Please note that all values here are machine-learned estimates of the indicated method's results, not actual calculations or measurements. Some random noise has been added.

Next is a single B interstitial at the interface of Si(110) with an overlayer of TaB (relaxed from COD 2310099) (remark: an idealized interface), where surrogate r²SCAN puts the solute segregation energy (energy with the dopant at its preferred interface site less that with it in the semiconductor) at -3.8 eV.
Density functional theory with surrogate r²SCAN puts the interfacial dopant segregation energy for Zn at an interstitial site at the buried interface of ScCu-covered Si(100) (remark: an idealized interface) at -1.6 eV.
For H at an interstitial site at the junction of V and SiGe(100) (remark: an idealized interface), we find the surrogate r²SCAN best-site segregation energy to be -1.7 eV.
The surrogate r²SCAN result for the segregation energy (dopant energy at the best interface site minus that inside the semiconductor) of the Sr₅Si₃/SiGe(100) interface with interstitial Na (remark: an idealized interface) is about -1.4 eV.
For one Mg atom in place of a host Si atom at the Cr/Si(100) interface (remark: an idealized interface), surrogate r²SCAN gives the minimum segregation energy (interface minus semiconductor interior, at the most favourable site) as about -2.83 eV.
Applied to B at a site normally held by Si where Rh (fcc) meets Si(100) (remark: an idealized interface), surrogate r²SCAN gives the minimum segregation energy (interface minus semiconductor interior, at the most favourable site) as -1.02 eV.
Estimated segregation energy per dopant atom for the As_Si substitutional defect placed at the Cr₃Ga-on-Si(110) interface (remark: an idealized interface) (surrogate r²SCAN): about -0.8 eV.
The surrogate r²SCAN functional places the minimum segregation energy (interface minus semiconductor interior, at the most favourable site) for S substituting for Si at the interface of LaOs₂ (relaxed from COD 1537874) on Si(111) (remark: an idealized interface) at about -3.1 eV.
Modelling interstitial Co at the interface of Si(100) with an overlayer of amorphous Ta₀.₇Ga₀.₃O₂.₂ (remark: an idealized interface; a learned potential made the glass) with surrogate r²SCAN, one finds that the minimum segregation energy (interface minus semiconductor interior, at the most favourable site) is -0.28 eV.
With the surrogate r²SCAN functional, the bulk-to-interface transfer energy (dopant energy at the best interface site minus that in the semiconductor) for an interface between TaB₂ and Si(110) containing Sn on a host lattice site (remark: an idealized interface) works out to -0.8 eV.
For one Ge atom in place of a host Si atom at the junction of NiSi₂ and Si(110) (remark: an idealized interface), surrogate r²SCAN gives the best-site segregation energy as 0.2 eV.
